Machine-learning estimates, not calculations

4H-SiC (P63mc), C on Si's site next to interstitial Co by estimated HSE06 (remark: shallow levels aren't counted) => (1+/0) donor level above the valence band 2.07 eV
α-quartz SiO₂ (P3₂21), complex formed by a F-on-O substitution and a Sr-on-Si substitution (F_O–Sr_Si) by estimated HSE06 (remark: shallow levels aren't counted) => (0/1−) acceptor level above the valence band 2.23 eV
ferroelectric orthorhombic HfO₂, complex formed by a La-on-Hf substitution and a Si-on-O substitution (La_Hf–Si_O) by ML-HSE06 (remark: shallow levels aren't counted) => (1−/2−) double acceptor level above the valence band 3.73 eV
wurtzite ZnO (P63mc), Si on Zn's site next to interstitial Mn by ML-estimated HSE06 (remark: shallow levels aren't counted) => (4+/3+) transition level above the valence band 0.97 eV
InGaZnO₄ (P2/m), complex formed by a Be-on-In substitution and a N interstitial defect (Be_In–Nᵢ), alloy in an ordered configuration by ML-HSE06 (remark: shallow levels aren't counted) => (2+/1+) double donor level above the valence band 0.83 eV
cubic ZnSe, complex formed by a H interstitial defect and a Mn interstitial defect (Hᵢ–Mnᵢ) by surrogate HSE06 (remark: shallow levels aren't counted) => (1+/0) donor level above the valence band 1.24 eV
beta-Ga2O3 (C2/m), Ag on Ga's site next to In on Ga's site by ML-estimated HSE06 (remark: shallow levels aren't counted) => (0/1−) acceptor level above the valence band 1.52 eV
zinc-blende GaAs (F4̄3m), complex formed by a C-on-As substitution and a P-on-Ga substitution (C_As–P_Ga) by ML-estimated HSE06 (remark: shallow levels aren't counted) => (0/1−) acceptor level above the valence band 1.16 eV
bixbyite In₂O₃ (Ia3̄), complex formed by a Cl-on-O substitution and a missing O atom (Cl_O–v_O) by ML-HSE06 (remark: shallow levels aren't counted) => (3+/2+) triple donor level above the valence band 2.27 eV
hexagonal La₂O₃ (P3̄m1), complex formed by a K-on-La substitution and a missing La atom (K_La–v_La) by estimated HSE06 (remark: shallow levels aren't counted) => (3−/5−) transition level above the valence band 2.02 eV
C (Fd-3m), vacancy of C next to interstitial F by ML-HSE06 (remark: shallow levels aren't counted) => (1+/0) donor level above the valence band 0.82 eV
HfZrO₄ (Pc), complex formed by a Ta-on-Zr substitution and a Zn-on-Zr substitution (Ta_Zr–Zn_Zr), alloy in an ordered configuration by surrogate HSE06 (remark: shallow levels aren't counted) => (1−/2−) double acceptor level above the valence band 5.08 eV